Estimated by a model fitted to DFT

Q: What does surrogate HSE06 give for the hafnium–lithium complex (HfAl–LiAl) in sapphire (Al₂O₃)?
A: The binding energy of the complex (p-type limit, E_F = E_v, positive means attraction) is -0.17 eV.

Q: What does ML-estimated HSE06 give for the nickel–vacancy complex (NiHf–VO) in monoclinic HfO₂ in P2₁/c?
A: The binding energy of the complex (Ni_Hf³⁻ + Vac_O⁻ -> (Ni_Hf-Vac_O)⁴⁻, positive means attraction) is 0.97 eV.

Task: estimate the estimated HSE06 result for the barium–silicon complex (BaGa–SiGa) in wurtzite GaN in P6₃mc.
Answer: binding energy of the complex (Ba_Ga⁰ + Si_Ga⁺ -> (Ba_Ga-Si_Ga)⁺, positive means attraction) 0.54 eV

Q: What does ML-predicted HSE06 give for N on Si's site next to interstitial Fe in diamond cubic Si in Fd-3m?
A: The binding energy of the complex (neutral defects, positive means attraction) is 1.31 eV.